# Predictions of a model fitted to DFT for known or invented materials (not simulated directly)

Calculations on monoclinic Zn15Si4Sn3Pd4 in C2/m with ML-DFT (r2SCAN) yield an enthalpy of formation of -0.10 eV per atom.

With ML-DFT (r2SCAN), we obtain for a (001)-oriented surface of tetragonal Tm5Na2S8 in I4/mmm a surface energy of 0.51 J/m^2.

With ML-DFT (r2SCAN), we obtain for the (114) surface of SrZn6As4 in I4/mmm a surface energy of 0.43 J/m^2.

With an ML model of a dielectric-dependent hybrid+SOC, we obtain for a BiScO3/PbTiO3 heterostructure on a (001) KTa0.5Nb0.5O3 substrate (remark: this method failed a lab check) a barrier height for holes going from BiScO3 to PbTiO3 of -0.27 eV.

With ML-DFT (r2SCAN), we obtain for rhombohedral La6CoRu2Mg in R3 a predicted bandgap energy of 0.00 eV.

With ML-r2SCAN and r2SCAN+rVV10, we obtain for Cs3NbSe4 in I-43m a high-frequency dielectric constant of 3.89.

Calculations on Pnma NiSi(111) on Pa-3 MgTe2(100) with ML-r2SCAN+rVV10 with HSE06 band edges (remark: this method failed a lab check) yield a Schottky barrier to the conduction band of 1.16 eV.

With ML-r2SCAN+rVV10, we obtain for NbC(100)/single-layer PdSe2 a work of separation without relaxation of 1.24 J/m^2.

Calculations on monoclinic Ti2TaN2 in C2/m with ML-DFT (r2SCAN) yield an enthalpy of formation of -1.51 eV per atom.

Calculations on amorphous Fe77B12Hf6Zr5 with ML-DFT (r2SCAN) (remark: a learned potential made the glass; the modulus is about 15% above a fully relaxed glass's) yield a modulus of elasticity of 142 GPa.

Calculations on monoclinic CaK2SnF8 in P2/m with ML-DFT (r2SCAN) (remark: without LO-TO splitting) yield a top zone-centre optical mode of 563 cm-1.

With ML-r2SCAN+rVV10, we obtain for rhombohedral Li2Mg18Zr14Zn22Cr3 in R3 a G of 45.1 GPa.